## Zr5Ni6In [Immm, no. 71]
ML-r2SCAN results
plasma frequency: 2.90 eV

## Ti3CuZn12 [P4/mmm, no. 123]
ML-r2SCAN results
plasma frequency: 4.08 eV

## Ba3Pd2In3 [Cmcm, no. 63]
ML-r2SCAN results
plasma frequency: 2.70 eV

## YTlSrSe [R3m, no. 160]
ML-r²SCAN+rVV10 results
plasma frequency: 3.00 eV

## Ba9Sr3Ge4Bi2 [Immm, no. 71]
ML-r2SCAN results
plasma frequency: 0.68 eV

## Ca2AgIr3Si4 [P-4m2]
ML-r2SCAN results
plasma frequency: 4.23 eV

## HoVMo2 [Fm-3m, no. 225]
ML-r2SCAN results
plasma frequency: 5.15 eV

## Nb8GaPC2 [C2/m, no. 12]
ML-r2SCAN results
plasma frequency: 2.87 eV